Machine-learning estimates, not calculations

{"formula": "monoclinic Ni3Sn4 (001) grown on cubic Na2Se (111)", "xc": "ML-estimated r2SCAN+rVV10", "remark": "this method failed a lab check: work of separation", "work of separation [J m-2]": 0.42}
{"formula": "Im-3m K(100) on Fm-3m GeTe(100)", "xc": "ML-estimated r2SCAN+rVV10", "remark": "this method failed a lab check: work of separation", "work of separation [J m-2]": 0.64}
{"formula": "TiSi2 (001) (Fddd) grown on C15 ScNi2 (111)", "xc": "ML-estimated r2SCAN+rVV10", "work of separation [J m-2]": 5.02}
{"formula": "Fm-3m Cu(100) on Fm-3m K2Te(111)", "xc": "ML-estimated r2SCAN+rVV10", "remark": "this method failed a lab check: work of separation", "work of separation [J m-2]": 0.59}
{"formula": "bcc V (100) grown on cubic LaAlO3 (110)", "xc": "ML-estimated r2SCAN+rVV10", "remark": "this method failed a lab check: work of separation", "work of separation [J m-2]": 1.97}
{"formula": "F-43m NiMnSb(111) on P63/mmc GaS(0001)", "xc": "ML-estimated r2SCAN+rVV10", "remark": "this method failed a lab check: work of separation", "work of separation [J m-2]": 0.79}
{"formula": "orthorhombic Ca2Ge (100) grown on cubic SrTe (100)", "xc": "ML-estimated r2SCAN+rVV10", "work of separation [J m-2]": 0.74}
{"formula": "cubic TaN (100) grown on tetragonal LiOH (001)", "xc": "ML-estimated r2SCAN+rVV10", "remark": "this method failed a lab check: work of separation", "work of separation [J m-2]": 0.74}